## BaAgSF (space group Cmme), K dopant on a Ba site
ML-r²SCAN with HSE06 band edges results
remark: further charges may be stable
acceptor ionization energy (0/-): 0.07 eV

## BaGa2O4 (space group I41/a), C dopant on an O site
ML-HSE06 results
remark: further charges may be stable
acceptor ionization energy (0/-): 3.42 eV

## IrS2 (space group Pnma), O dopant on a S site
ML-DD-RSH-CAM results
remark: further charges may be stable
acceptor ionization energy (0/-): 1.03 eV

## CaCdTi2O6 (space group P-1), Li dopant on a Ca site
ML-r²SCAN with HSE06 band edges results
remark: further charges may be stable
acceptor ionization energy (0/-): 0.97 eV